Estimates, from a fitted model

For each compound: ML-estimated band gap [eV]; ML-estimated Debye temperature [K]; ML-estimated thermal conductivity [W/(m K)]; ML-estimated temperature of fusion [kelvins]; ML-estimated static dielectric constant
TlBrO3: 4.24 176 1.06 598 16.0
CoInO4: 1.33 431 8.1 1275 14.4
CdNd2IrS6: 1.33 266 1.69 1603 17.2
CdNa2SiSe4: 2.72 201 0.76 1069 11.0
Ti(GeN2)2 (P4_2/mbc): 2.02 611 9.0 1592 35.5
In2GaBiO6: 2.76 376 2.74 1617 22.6
Ba2CuMo2O9: 2.36 300 1.81 1506 11.1
HfTaN3: 1.70 472 6.9 2453 66
MoTe1.88Ce0.12: 0.26 198 2.85 1469 20.6
TlDyS2: 2.01 209 1.30 1592 23.6
Sc0.9Si0.1TlSe2: 1.09 197 0.92 1375 30.5
Br9Cs5Nb2S4 (Immm): 2.16 127 0.470 816 6.9
Ba3N2: 0.82 164 1.12 1203 34.6
Tl10Cd3I16: 2.82 101 0.281 630 17.2
GdTlSe2 (R-3m): 1.63 177 1.02 1535 22.6
CaSrP2Cd: 1.82 314 2.27 1478 16.2
RuO(SeO4): 1.39 337 5.5 827 11.3
Ca(AgSe)2: 1.64 213 0.86 1400 14.3
Sr3Dy2P4S16: 3.14 263 0.99 1227 10.6
Sr3BaNb2O9 (P-3m1): 4.07 375 1.59 2042 27.6
AsBPt: 0.83 335 22.9 1294 17.3
Li0.49Cu1.51ZnGeS4 (I-4): 2.31 343 2.29 1223 9.2
Ge2O11SeTe3: 4.15 291 1.88 978 10.8
Ba1.94Hg0.06Zn0.2B2S5.2: 3.25 233 0.98 1185 9.4